Surrogate-model predictions for real and hypothetical materials (not first-principles results):

At the ML-r2SCAN+rVV10 level, melt-quenched amorphous Mg25Zr12.9Ge3.8O58.3 (remark: a learned potential made the glass) shows a mass density ρm of 4.15 g/cm3.
At the ML-DFT-HSE06 level, CoK2F6 (space group Fm-3m) shows a predicted E_gap of 3.88 eV.